compound	functional	remark	work of separation [J/m²]
P41212 Ti5Si4(001) on P42/nmc ZrO2(101)	ML-r²SCAN+rVV10	this method failed a lab check	1.94
I4/mmm CsAuCl3(100) on C2/c Li3TaO4(001)	ML-r²SCAN+rVV10	this method failed a lab check	0.35
ScSe(100)/hexagonal Co(0001)	ML-r²SCAN+rVV10	this method failed a lab check	2.11
Cmcm YGe(111) on R-3c Al2O3(01-12)	ML-r²SCAN+rVV10	this method failed a lab check	1.19
BaSnO3(100)/Ta2C(0001)	ML-r²SCAN+rVV10	this method failed a lab check	3.84
Rh(100)/Ni(111)	ML-r²SCAN+rVV10	this method failed a lab check	4.95
Cmc21 Gd3GaO6(110) on Pm-3m BaSnO3(100)	ML-r²SCAN+rVV10	this method failed a lab check	1.85
InGaN2(100) [wurtzite (11-20)]/LiI(100)	ML-r²SCAN+rVV10	this method failed a lab check	0.87
HfN(100)/RbH(110)	ML-r²SCAN+rVV10	this method failed a lab check	0.83
YZn(110)/Co2AlSi2(0001)	ML-r²SCAN+rVV10	this method failed a lab check	2.99
Ta3N5(001)/hexagonal MoTe2(0001)	ML-r²SCAN+rVV10	this method failed a lab check	0.56
BeS(110)/MoO3(100)	ML-r²SCAN+rVV10	this method failed a lab check	0.32
ZrB12(100)/InGaP2(100) [zincblende (110)], fit 2	ML-r²SCAN+rVV10	this method failed a lab check	1.72
VB2(10-11)/Hf5Te4(110)	ML-r²SCAN+rVV10	this method failed a lab check	1.57
PdCoO2(0001)/CuInSe2(110)	ML-r²SCAN+rVV10	this method failed a lab check	2.65
rhombohedral LaAlO3(01-12)/SiC2N4(111)	ML-r²SCAN+rVV10	this method failed a lab check	1.77